# Surrogate-model predictions for possibly hypothetical materials

According to ML-DD-RSH-CAM, a Li atom occupying a Ca lattice site (Li_Ca) in calcium metasilicate (space group P-1) (remark: further charges may be stable) has an ε(0/-) − Ev of 2.7 eV.
According to ML-r2SCAN, intermetallic Sc2MoAl3 (space group P6_3/mmc) has an ωp of 2.7 eV.